Estimates, from a fitted model

# ML-estimated hardness [GPa]; ML-estimated enthalpy of formation ΔH_f [eV/at.]; ML-estimated shear modulus [GPa]
yttrium aluminum hydride Y0.96Al0.04H1.88 is 4.03, -0.75, 53
potassium silver telluride K3Ag11Te16 is 0.82, -0.27, 10.4
titanium tungsten boride Ti0.95W0.05B2 is 26.7, -1.1, 263
titanium niobium carbide Ti0.02Nb0.98C is 21.0, -0.73, 203
cobalt boride Co5B3 is 13.1, -0.26, 109
Cr5SiB2 is 15.4, -0.38, 157
AgNa2AsSe3 is 0.99, -0.63, 10.5
Hf3BN2 (Fm-3m) is 23.8, -1.6, 175
Ba0.25Hf0.75 intermetallic is 2.16, 0.05, 24.7
zirconium niobium oxide ZrNbO is 9.6, -1.9, 98
SnTl5SbTe5 is 0.84, -0.27, 9.5
iron vanadium fluoride Fe0.16V1.84F0.94 (C222) is 7.6, -1.4, 60
manganese iridium germanide MnIr2Ge is 6.2, -0.36, 66
Zn0.12Hg0.88Te is 0.431, -0.20, 15.1
chromium manganese sulfide Cr0.16Mn0.84S is 2.46, -1.0, 27.1
Hf6Ni23 intermetallic (Fm-3m) is 5.4, -0.46, 83
SmIO4 is 3.76, -1.9, 34.2
AgCuHgSiTe4 is 1.73, -0.15, 17.3
strontium iron sulfide SrFeS3 is 2.36, -1.3, 22.6
iron tungsten carbide Fe0.2W0.8C is 23.9, -0.11, 194
Mg0.92Re0.08 intermetallic is 2.02, 0.02, 24.8
zinc nickel germanide Zn9NiGe10 is 4.57, -0.05, 39.3
GeRh4C4 is 10.3, 0.04, 85
niobium vanadium selenide Nb0.9V0.1Se2 is 3.37, -1.0, 26.4